# Estimates from a network trained on simulations for materials that may not exist (not first-principles results)

With ML-r2SCAN meta-GGA, we obtain for amorphous Si0.58B0.24Mg0.18O1.551N0.099 (remark: a learned potential made the glass) a static dielectric constant ε_0 of 4.93.

With ML-HSE06 hybrid DFT, we obtain for Ho on Mg's site in MgTa2O6 [P42/mnm] (remark: further charges may be stable; 4f levels left out) a (+1/0) donor level above the valence band of 3.99 eV.

Calculations on Ga9ON7 [P3m1] with ML-r2SCAN meta-GGA yield an E_form of -0.65 eV atom⁻¹.

Calculations on Lu3BiS6 [Ia-3] with ML-r2SCAN meta-GGA yield an ε(0) of 19.6.

With ML-r2SCAN meta-GGA, we obtain for a neutral missing tellurium atom in K2SnTe3 [Cmce] (Te-rich) a formation energy of 1.05 eV.

Calculations on a WB/In2AsP(110) Schottky junction with ML-r2SCAN meta-GGA yield an interface energy E_int of 1.77 J m-2.

With an ML model of the study of adsorption in HSE06 (starting from r²SCAN's structures), we obtain for the (100) surface of Ra2LuTaO6 [Fm-3m] an E_ads of CO (HSE06) of -0.57 eV.

Calculations on MgPd3 [Pmmn] with ML-r2SCAN meta-GGA yield an E_form of -0.45 eV atom⁻¹.

With ML-r2SCAN meta-GGA, we obtain for a dilute Pt impurity in La [I41/amd] a dissolution energy from the elemental solute of -1.85 eV.

Calculations on a neutral missing phosphorus atom in Ca2CuCd2P3 [P63/mmc] (P-rich) with ML-r2SCAN meta-GGA yield a formation energy of 2.95 eV.

Calculations on Lu2Mo2O9 [I-42d] with ML-r²SCAN, quasi-harmonic to first order yield an average linear CTE at 300 K (r2SCAN) of 4.6 ppm/K.

With ML-r²SCAN+rVV10, we obtain for RuAl(110) in contact with SrF2(111) (fluorite type) (remark: this method failed a lab check) a W_sep of 0.50 J m-2.